Estimated by a model fitted to DFT

| Crystal | Space group | System | Method | Result |
|---|---|---|---|---|
| zinc-blende SiGe | - | extra, interstitial Mn atom beside Sb substituting for Si, an ordered alloy | ML-estimated HSE06 | binding energy of the +2 complex -0.21 eV |
| C | Fd-3m | interstitial Co next to interstitial F | ML-estimated HSE06 | reaction energy gain for Co_i(0) + F_i(-1) → Co_i–F_i(-1) 0.73 eV |